ML estimates for real and hypothetical materials (not first-principles results).

In0.0625Al0.9375As0.875Sb0.125/Ge, (001) orientation, at the in-plane lattice constant of GaAs0.8125Sb0.1875
functional: ML-HSE06 + SOC
estimated Eg(Ge): 0.56 eV

Ca2Fe2Rh3Si4 (Fmmm, #69)
functional: ML-DFT (r2SCAN)
DOS at the Fermi level: 0.37 per eV per atom